# Output of a DFT surrogate for possibly hypothetical materials (not simulated directly)

With ML-r2SCAN with hybrid band edges, we obtain for amorphous La0.5Sc0.5O1.29N0.14 on InGaP2 (remark: a learned potential made the glass; this method failed a lab check) a conduction-edge offset (barrier for electrons) of 1.7 eV.
With ML-r2SCAN with hybrid band edges, we obtain for amorphous VTaO5 on GaN (remark: a learned potential made the glass; this method failed a lab check) a conduction-edge offset (barrier for electrons) of 0.8 eV.
Calculations on the interface between a-Ho₂O₃ and SiGe₃ with ML-r2SCAN with hybrid band edges (remark: a learned potential made the glass; this method failed a lab check; 4f levels left out) yield a conduction-edge offset (barrier for electrons) of 2.1 eV.
Calculations on amorphous Dy0.8Si0.2S1.6 on GaN with ML-r2SCAN with hybrid band edges (remark: a learned potential made the glass; this method failed a lab check; 4f levels left out) yield a conduction-edge offset (barrier for electrons) of 1.2 eV.
With ML-r2SCAN with hybrid band edges, we obtain for amorphous Hf0.7Sc0.3O1.85 on monolayer WSe2 (remark: a learned potential made the glass; this method failed a lab check) a conduction-edge offset (barrier for electrons) of 1.7 eV.
Calculations on amorphous P0.9Sc0.1O2.4 on GaN with ML-r2SCAN with hybrid band edges (remark: a learned potential made the glass; this method failed a lab check) yield a conduction-edge offset (barrier for electrons) of 4.9 eV.
Calculations on the interface between a-Ga₀.₆Pr₀.₄O₀.₉₁N₀.₃₉ and Si with ML-r2SCAN with hybrid band edges (remark: a learned potential made the glass; this method failed a lab check; 4f levels left out) yield a conduction-edge offset (barrier for electrons) of 0.6 eV.
Calculations on the interface between a-Si₀.₇Sc₀.₃O₁.₈₅ and 1L MoTe₂ with ML-r2SCAN with hybrid band edges (remark: a learned potential made the glass; this method failed a lab check) yield a conduction-edge offset (barrier for electrons) of 2.1 eV.
With ML-r2SCAN with hybrid band edges, we obtain for the interface between a-Si₀.₆La₀.₄O₁.₈ and Si₃Ge (remark: a learned potential made the glass; this method failed a lab check) a conduction-edge offset (barrier for electrons) of 2.8 eV.
Calculations on the interface between a-Fe₂Ti₂O₇ and GaN with ML-r2SCAN with hybrid band edges (remark: a learned potential made the glass; this method failed a lab check) yield a conduction-edge offset (barrier for electrons) of 0.8 eV.
Calculations on amorphous La0.8Al0.2O1.29N0.14 on monolayer MoS2 with ML-r2SCAN with hybrid band edges (remark: a learned potential made the glass; this method failed a lab check) yield a conduction-edge offset (barrier for electrons) of 3.2 eV.
With ML-r2SCAN with hybrid band edges, we obtain for the interface between a-Ga₀.₆Y₀.₄O₀.₉₁N₀.₃₉ and GaN (remark: a learned potential made the glass; this method failed a lab check) a conduction-edge offset (barrier for electrons) of 0.6 eV.
With ML-r2SCAN with hybrid band edges, we obtain for amorphous Hf0.8Ga0.2O1.9 on monolayer MoTe2 (remark: a learned potential made the glass; this method failed a lab check) a conduction-edge offset (barrier for electrons) of 1.5 eV.
Calculations on amorphous Y0.7Hf0.3O1.2N0.3 on GaN with ML-r2SCAN with hybrid band edges (remark: a learned potential made the glass; this method failed a lab check) yield a conduction-edge offset (barrier for electrons) of 1.3 eV.
With ML-r2SCAN with hybrid band edges, we obtain for the interface between a-AlPrO₃ and 4H-SiC (remark: a learned potential made the glass; this method failed a lab check; 4f levels left out) a conduction-edge offset (barrier for electrons) of 0.7 eV.
Calculations on the interface between a-LaTaO₄ and 1L WS₂ with ML-r2SCAN with hybrid band edges (remark: a learned potential made the glass; this method failed a lab check) yield a conduction-edge offset (barrier for electrons) of 2.3 eV.
Calculations on amorphous B0.5Si0.5N1.17 on monolayer MoTe2 with ML-r2SCAN with hybrid band edges (remark: a learned potential made the glass; this method failed a lab check) yield a conduction-edge offset (barrier for electrons) of 1.7 eV.
With ML-r2SCAN with hybrid band edges, we obtain for the interface between a-Ta₀.₈Y₀.₂O₂.₃ and GaN (remark: a learned potential made the glass; this method failed a lab check) a conduction-edge offset (barrier for electrons) of 1.4 eV.
With ML-r2SCAN with hybrid band edges, we obtain for the interface between a-Ta₀.₈Hf₀.₂O₂.₀₆N₀.₂₃ and GaAs (remark: a learned potential made the glass; this method failed a lab check) a conduction-edge offset (barrier for electrons) of 1.1 eV.
Calculations on amorphous Hf0.8Nb0.2O2.1 on SiGe3 with ML-r2SCAN with hybrid band edges (remark: a learned potential made the glass; this method failed a lab check) yield a conduction-edge offset (barrier for electrons) of 1.6 eV.
With ML-r2SCAN with hybrid band edges, we obtain for the interface between a-Al₀.₇Y₀.₃O₁.₅ and 1L WSe₂ (remark: a learned potential made the glass; this method failed a lab check) a conduction-edge offset (barrier for electrons) of 1.9 eV.
With ML-r2SCAN with hybrid band edges, we obtain for the interface between a-Zr₀.₉Hf₀.₁O₁.₂₂N₀.₅₂ and GaN (remark: a learned potential made the glass; this method failed a lab check) a conduction-edge offset (barrier for electrons) of 0.6 eV.
Calculations on amorphous Ge0.6Si0.4O2 on GaN with ML-r2SCAN with hybrid band edges (remark: a learned potential made the glass; this method failed a lab check) yield a conduction-edge offset (barrier for electrons) of 1.9 eV.
With ML-r2SCAN with hybrid band edges, we obtain for the interface between a-ZnO₀.₆₁N₀.₂₆ and 1L WSe₂ (remark: a learned potential made the glass; this method failed a lab check) a conduction-edge offset (barrier for electrons) of -0.2 eV.
Calculations on the interface between a-Al₂Mg₂O₅ and 1L WS₂ with ML-r2SCAN with hybrid band edges (remark: a learned potential made the glass; this method failed a lab check) yield a conduction-edge offset (barrier for electrons) of 2.5 eV.
With ML-r2SCAN with hybrid band edges, we obtain for amorphous Si0.9Fe0.1O1.95 on InP (remark: a learned potential made the glass; this method failed a lab check) a conduction-edge offset (barrier for electrons) of 3.8 eV.
With ML-r2SCAN with hybrid band edges, we obtain for the interface between a-In₀.₆B₀.₄O₁.₀₉P₀.₂₇ and Ga₂AsSb (remark: a learned potential made the glass; this method failed a lab check) a conduction-edge offset (barrier for electrons) of 1.1 eV.
Calculations on amorphous Dy0.9Si0.1O1.55 on AlGaAs2 with ML-r2SCAN with hybrid band edges (remark: a learned potential made the glass; this method failed a lab check; 4f levels left out) yield a conduction-edge offset (barrier for electrons) of 1.2 eV.
Calculations on the interface between a-Ba₀.₇Al₀.₃O₁.₁₅ and InGaSb₂ with ML-r2SCAN with hybrid band edges (remark: a learned potential made the glass; this method failed a lab check) yield a conduction-edge offset (barrier for electrons) of 2.5 eV.
With ML-r2SCAN with hybrid band edges, after melting in r2SCAN, we obtain for the interface between a-GeO₂ and InGaAs₂ (remark: this method failed a lab check) a conduction-edge offset (barrier for electrons) of 1.7 eV.
With ML-r2SCAN with hybrid band edges, we obtain for the interface between a-Y₀.₈Zr₀.₂O₁.₆ and 1L WSe₂ (remark: a learned potential made the glass; this method failed a lab check) a conduction-edge offset (barrier for electrons) of 2.6 eV.
With ML-r2SCAN with hybrid band edges, we obtain for the interface between a-Ti₀.₈Pr₀.₂O₁.₉ and 4H-SiC (remark: a learned potential made the glass; this method failed a lab check; 4f levels left out) a conduction-edge offset (barrier for electrons) of -0.4 eV.